Surrogate-model predictions

formula & symmetry & case & method & remark & result \\
\hline
aluminium nitride & - & pair made of an arsenic-on-aluminum substitution and an interstitial lithium atom & ML-predicted HSE06 hybrid DFT & shallow levels aren't counted & E(2-/-) - E$_{VBM}$ 5.52 eV \\
indium gallium zinc oxide & P2/m & pair made of a titanium-on-gallium substitution and a tungsten-on-indium substitution, an ordered alloy & ML-estimated HSE06 hybrid DFT & - & binding energy of the complex (positive means attraction) for Ti$_\text{Ga}^{•}$ + W$_\text{In}^{•••}$ ⇌ (Ti$_\text{Ga}$–W$_\text{In}$)$^{••••}$ -0.68 eV \\
indium monophosphide & - & pair made of an arsenic-on-indium substitution and a boron-on-indium substitution & estimated HSE06 hybrid DFT & shallow levels aren't counted & E(0/+) - E$_{VBM}$ 0.85 eV \\
ordered Hf$_{0.5}$Zr$_{0.5}$O$_{2}$ & Pc & pair made of a phosphorus-on-oxygen substitution and a silicon-on-hafnium substitution, an ordered alloy & ML-predicted HSE06 hybrid DFT & - & binding energy of the complex (positive means attraction) for P$_\text{O}^{•••••}$ + Si$_\text{Hf}^{×}$ ⇌ (P$_\text{O}$–Si$_\text{Hf}$)$^{•••••}$ 3.01 eV \\
gallium monoarsenide & - & pair made of a hafnium-on-gallium substitution and a silicon-on-gallium substitution & surrogate HSE06 hybrid DFT & - & binding energy of the complex (positive means attraction) for neutral defects -0.22 eV \\
germanium & - & pair made of a zinc substitutional and an interstitial iron atom & surrogate HSE06 hybrid DFT & - & binding energy of the complex (positive means attraction) for Zn$_\text{Ge}$′′ + Fe$_\text{i}^{•}$ ⇌ (Zn$_\text{Ge}$–Fe$_\text{i}$)′ 0.82 eV \\
monoclinic hafnium(IV) oxide & P2$_{1}$/c & pair made of a sulfur-on-oxygen substitution and an interstitial carbon atom & surrogate HSE06 hybrid DFT & - & binding energy of the complex (positive means attraction) for S$_\text{O}$′ + C$_\text{i}$′′′ ⇌ (S$_\text{O}$–C$_\text{i}$)′′′′ 0.61 eV \\
zinc-blende Si$_{0.5}$Ge$_{0.5}$ & - & pair made of an arsenic-on-germanium substitution and a zinc-on-silicon substitution, an ordered alloy & surrogate HSE06 hybrid DFT & - & binding energy of the complex (positive means attraction) for neutral defects 1.84 eV \\
4H-carborundum & - & vacancy-assisted diffusion of substitutional lutetium on carbon sites, +3 charge state & ML-estimated HSE06 hybrid DFT & - & migration barrier 5.42 eV \\
wurtzite ZnO & P63mc & As on O's site next to Na on Zn's site & ML-predicted HSE06 hybrid DFT & - & binding energy of the complex (positive means attraction) for As$_\text{O}^{×}$ + Na$_\text{Zn}$′ ⇌ (As$_\text{O}$–Na$_\text{Zn}$)′ 0.12 eV \\
cubic diindium trioxide & - & pair made of a magnesium-on-indium substitution and a sulfur-on-oxygen substitution & ML-predicted HSE06 hybrid DFT & - & binding energy of the complex (positive means attraction) for E$_{F}$ at midgap 1.61 eV \\
baddeleyite (zirconium(IV) oxide) & - & pair made of a lithium-on-zirconium substitution and an yttrium-on-zirconium substitution & ML-HSE06 hybrid DFT & - & binding energy of the complex (positive means attraction) for Li$_\text{Zr}$′ + Y$_\text{Zr}$′ ⇌ (Li$_\text{Zr}$–Y$_\text{Zr}$)′′ 0.3 eV \\